tetragonal GeTaNi2Be2 [P4mm, No. 99] was studied in ML-r2SCAN meta-GGA, where its predicted E_gap equals 0.00 eV.

hexagonal AlBa2Au6 [P6/mmm, No. 191] was studied in ML-r2SCAN meta-GGA, where its predicted E_gap equals 0.00 eV.

Within ML-r2SCAN meta-GGA, Ba2Ca3Hf20N30 [P4/mbm] is found to have a predicted E_gap of 0.84 eV.

orthorhombic La2AgSe [Cmcm, No. 63] was studied in ML-r2SCAN meta-GGA, where its predicted E_gap equals 0.00 eV.

Within ML-r2SCAN+rVV10, tetragonal Fr3RbHoAm3Te8 [P-42m, No. 111] (remark: 4f levels left out) is found to have a predicted E_gap of 0.00 eV.

Within ML-r2SCAN meta-GGA, orthorhombic Ir2Ge3 [Pca2_1, No. 29] is found to have a predicted E_gap of 0.00 eV.

Within ML-r2SCAN meta-GGA, orthorhombic La2Pt2Ge [Immm, No. 71] is found to have a predicted E_gap of 0.00 eV.

TbDyBi2O6 [R-3] was studied in ML-r2SCAN+U+rVV10 (remark: 4f levels left out), where its predicted E_gap equals 3.37 eV.